Surrogate-model predictions

Q: What does ML-estimated HSE06 hybrid DFT give for the (Mg_Al + Mg_Al) complex in alpha-aluminum oxide (remark: shallow levels aren't counted)?
A: The (0/−) CTL above the VBM is 0.9 eV.

Q: What does surrogate HSE06 hybrid DFT give for the (Beᵢ + Beᵢ) complex in monoclinic hafnia (P2₁/c) (remark: shallow levels aren't counted)?
A: The (2+/0) CTL above the VBM is 4.33 eV.